Task: estimate the ML-r2SCAN result for Mg2Zn2In (C2/c, no. 15).
Answer: rms Fermi velocity 10 ×10⁵ m/s

Q: What does ML-r2SCAN give for Sc2SnSe (R-3m)?
A: The rms Fermi velocity is 5.0 ×10⁵ m/s.

Task: estimate the ML-r2SCAN result for Ca2VGa6SiRuW8 (Cmmm, no. 65).
Answer: rms Fermi velocity 3.4 ×10⁵ m/s

Q: What does ML-r2SCAN give for Ce3Cd (Pm-3m, no. 221)?
A: The rms Fermi velocity is 2.2 ×10⁵ m/s.

Q: What does ML-r2SCAN give for ordered Zr4Ti4Se1.5S1.5 (P-6, no. 174)?
A: The rms Fermi velocity is 1.9 ×10⁵ m/s.

Q: What does ML-r2SCAN give for V4MnAu (P4/mmm, no. 123)?
A: The rms Fermi velocity is 2.6 ×10⁵ m/s.

Task: estimate the ML-r2SCAN result for Nb2PtCu (P4/mmm, no. 123).
Answer: rms Fermi velocity 6.0 ×10⁵ m/s

Q: What does ML-r2SCAN give for Mn3Pd12P (P4/mmm, no. 123)?
A: The rms Fermi velocity is 3.4 ×10⁵ m/s.

Task: estimate the ML-r2SCAN result for Sc5PdPt4 (P4/mmm).
Answer: rms Fermi velocity 7.4 ×10⁵ m/s

Task: estimate the ML-r2SCAN result for Pd3Ru3Ir2 (Pmmm, no. 47).
Answer: rms Fermi velocity 4.3 ×10⁵ m/s

Q: What does ML-r2SCAN give for MnCrFeNi (P-42m, no. 111)?
A: The rms Fermi velocity is 3.2 ×10⁵ m/s.

Task: estimate the ML-r2SCAN result for NbMnSi (Imm2, no. 44).
Answer: rms Fermi velocity 2.2 ×10⁵ m/s